Estimates, from a fitted model

Each compound, then its ML-estimated band gap [eV]
TlGaTe₁.₃S₀.₇ | 1.3
KLaHg₂Se₄ | 1.9
Cs₀.₁Rb₀.₉SnI₃ | 1.6
K₂Mn₂S₂O₁₁ | 1.9
SmBSe₃ | 1.9
Ge₀.₃Sn₀.₇Se | 0.9
CsTi₀.₇W₁.₃O₆ | 3.3
FeSe₀.₄S₀.₆ | 0.8
Rb₂TaAgS₃.₇₆Te₀.₂₄ [Fddd] | 2.6
AlZn₂InO₅ | 3.6
Cs₃SbCl₄O₂ | 3.4
Ga1.87Cu0.13S2.6 | 2.5
SrAs₂O₆ | 5.1
Ga₁.₆Cu₀.₃Se₂.₇ | 1.8
BaLi₂Co₂SeS₃ | 1.4
CdCuSeCl | 2.2